Predictions of a model fitted to DFT (not simulated directly):

formula & space group & case & functional & remark & transition level above valence band (0/-1) [eV] \\
\hline
WO2 (tungsten(IV) oxide) & P63/mmc & N-on-O substitution & ML-HSE06 & further charges may be stable & 0.42 \\
Bi2H3NaO7P2 & P63 & Na vacancy & ML-r²SCAN with HSE06 band edges & further charges may be stable & 1.03 \\
HO3PTl & P21/c & P-on-O antisite & ML-DD-RSH-CAM & further charges may be stable & 3.09 \\
Ba2Ga6O11 & Pnnm & Fe-on-Ba substitution & ML-DD-RSH-CAM & further charges may be stable & 5.19 \\
C16H20N2O2 & P1 & H self-interstitial & ML-DD-RSH-CAM & further charges may be stable & 4.90 \\
Al4As4MgS & R3m & As vacancy & ML-DD-RSH-CAM & further charges may be stable & 1.92 \\
CdZnO2 & P1 & O on Zn's site & ML-DD-RSH-CAM & further charges may be stable & 2.25 \\
CuH4NSe4W & P1 & N-on-H antisite & ML-r²SCAN with HSE06 band edges & further charges may be stable & 1.26 \\
NiWO4 & P3121 & Mn on Ni's site & ML-r²SCAN with HSE06 band edges & further charges may be stable & 4.48 \\
Cu2GeMgSTe3 & P1 & Cu vacancy & ML-HSE06 & further charges may be stable & 0.05 \\
Hf2NiS4 & Cm & N-on-S substitution & ML-HSE06 & further charges may be stable & 0.01 \\
MoSe2 (molybdenum(IV) selenide) & R3m & Nb-on-Mo substitution & ML-r²SCAN+rVV10 with HSE06 band edges & further charges may be stable & 0.06 \\
Al5P3S3 & Pmm2 & Cl-on-S substitution & ML-r²SCAN+rVV10 with HSE06 band edges & further charges may be stable & 2.34 \\
RuP2 & Pnnm & P vacancy & ML-DD-RSH-CAM & further charges may be stable & 0.74 \\
As4Au2Ba & Fddd & Au vacancy & ML-r²SCAN with HSE06 band edges & further charges may be stable & 0.03 \\
AlGe3InN4 & C2 & N self-interstitial & ML-r²SCAN with HSE06 band edges & further charges may be stable & 0.61 \\
Mg3MoO12Ti3 & Immm & N-on-O substitution & ML-r²SCAN with HSE06 band edges & further charges may be stable & 1.41 \\
Mo2Se3S & P3m1 & P on S's site & ML-r²SCAN+rVV10 with HSE06 band edges & further charges may be stable & 0.10 \\
Au2CdS4Sn & Pmma & S vacancy & ML-HSE06 & further charges may be stable & 1.32 \\
Na3SbO3 & I-43m & N on O's site & ML-r²SCAN with HSE06 band edges & further charges may be stable & 2.03 \\
LuNbO4 (lutetium orthoniobate) & P2/c & Lu self-interstitial & ML-r²SCAN with HSE06 band edges & further charges may be stable & 4.50 \\
PtP10 & P-1 & P vacancy & ML-r²SCAN+rVV10 with HSE06 band edges & further charges may be stable & 0.64 \\
NbO6ScSr2 & P21/c & O vacancy & ML-r²SCAN with HSE06 band edges & further charges may be stable & 4.43 \\
IrSb2 & P21/c & O-on-Sb substitution & ML-HSE06 & further charges may be stable & 0.29 \\